Surrogate-model predictions for known or invented materials:

orthorhombic FeInLa3Se7 in P212121 / ML-r²SCAN and HSE06 / largest clamped film e31f 0.55 C/m²
trigonal CaF6GaIn in P312 / ML-r2SCAN meta-GGA / largest clamped film e31f 0.64 C/m²
trigonal MnSe5Zn4 in P3m1 / ML-r2SCAN meta-GGA / largest clamped film e31f 0.088 C/m²
BaHg2SiSeS3 in P1 / ML-r2SCAN meta-GGA / largest clamped film e31f 0.42 C/m²